Surrogate-model predictions

| crystal | symmetry | system | functional | remark | result |
|---|---|---|---|---|---|
| hafnon, HfSiO4 | - | nearest-neighbor pair of interstitial Ni and a N atom occupying an O site | surrogate HSE06 | shallow levels aren't counted | transition level for +1/0 relative to the VBM 3.25 eV |
| HfZrO4 | Pc | one H atom in an interstitial position and Mg occupying one Hf site side by side, an ordered alloy | estimated HSE06 | shallow levels aren't counted | thermodynamic +2/+1 level above the valence band 0.51 eV |
| wurtzite GaN | P63mc | nearest-neighbor pair of Na on the Ga site and Mo in place of one Ga atom | surrogate HSE06 | shallow levels aren't counted | +1/0 level relative to the VBM 1.44 eV |
| polar orthorhombic HfO2 | - | N_O substitutional defect directly beside the Be_Hf substitutional defect | ML-estimated HSE06 | shallow levels aren't counted | transition level above valence band (+3/+2) 2 eV |
| bulk 2H-MoS2 | - | Cl on S's site next to interstitial Na | surrogate HSE06 | shallow levels aren't counted | transition level above valence band (+2/+1) 0.54 eV |
| β-Ga2O3 | C2/m | 1NN complex of the Li-on-Ga substitution with an interstitial Cr atom | surrogate HSE06 | shallow levels aren't counted | 0/-1 ionization level above the VBM 3.92 eV |
| α-Al2O3 | - | extra, interstitial C atom beside a F_O substitution | surrogate HSE06 | shallow levels aren't counted | 0/-1 thermodynamic level (from VBM) 4.84 eV |
| rhombohedral LaAlO3 | - | extra, interstitial La atom beside O at a La site | ML-predicted HSE06 | shallow levels aren't counted | thermodynamic +1/0 level above the valence band 2.86 eV |